{"formula": "Be2ZrO4", "sg": "P-4m2", "xc": "ML-r2SCAN", "predicted minimum vertical gap between the valence and conduction bands [eV]": 3.98}
{"formula": "AgNpSe2", "sg": "P2_1/c", "xc": "an ML model of an independent-particle absorption spectrum (r2SCAN, shifted to HSE06's gap)", "RI at 589 nm": 3.59}